* Rh5Sc2GeB2 (P4/mbm, #127): ML-r²SCAN transverse speed of sound 3.4 km s⁻¹
* IrNi4CuNb2Hf4 (Fmm2, #42): ML-r²SCAN transverse speed of sound 2.2 km s⁻¹
* Pd3CoCa2As4 (Cmm2, #35): ML-r²SCAN transverse speed of sound 2.0 km s⁻¹
* Ge4As2Ru9 (P3m1, #156): ML-r²SCAN transverse speed of sound 2.9 km s⁻¹
* Bi2Te3 (Pnma, #62): ML-r2SCAN+rVV10 transverse speed of sound 1.2 km s⁻¹
* ordered MgCuSe1.5S1.5 (C2/c, #15): ML-r2SCAN+rVV10 transverse speed of sound 2.4 km s⁻¹
* Sr3MnAg2In3 (P-62m): ML-r²SCAN transverse speed of sound 1.8 km s⁻¹
* Ag3NiFe2 (Cmmm, #65): ML-r²SCAN transverse speed of sound 2.1 km s⁻¹
* SnZn2Y5 (I4/mcm, #140): ML-r²SCAN transverse speed of sound 2.5 km s⁻¹
* La2Ru6P (Fm-3m): ML-r²SCAN transverse speed of sound 2.0 km s⁻¹
* MnSc6SnO8 (P4/mmm, #123): ML-r2SCAN+U transverse speed of sound 3.8 km s⁻¹
* GaCu3Pd2 (R-3m, #166): ML-r²SCAN transverse speed of sound 2.4 km s⁻¹
* F2As (Fm-3m, #225): ML-r²SCAN transverse speed of sound 1.6 km s⁻¹
* PdTa2 (Fmmm, #69): ML-r²SCAN transverse speed of sound 2.1 km s⁻¹
* CsCaCO3F (P-62m, #189): ML-r²SCAN transverse speed of sound 2.8 km s⁻¹
* IrTi2Li (P4/nmm, #129): ML-r²SCAN transverse speed of sound 2.4 km s⁻¹
* CsNiO2 (P63/m): ML-r2SCAN+U transverse speed of sound 1.8 km s⁻¹
* K3LiAs2O7 (C2221): ML-r²SCAN transverse speed of sound 2.5 km s⁻¹
* Al11CoY (C2/m, #12): ML-r²SCAN transverse speed of sound 3.6 km s⁻¹
* Bi4RhPd3La2 (P-4m2, #115): ML-r²SCAN transverse speed of sound 1.2 km s⁻¹
* Mg6AgZn5 (Cmmm): ML-r²SCAN transverse speed of sound 2.3 km s⁻¹
* Ga4Mg2Ir2La3 (Immm, #71): ML-r²SCAN transverse speed of sound 2.2 km s⁻¹
* W2HfO8 (C2/c, #15): ML-r²SCAN transverse speed of sound 2.5 km s⁻¹
* MnIn2O4 (P4_122, #91): ML-r2SCAN+U transverse speed of sound 2.8 km s⁻¹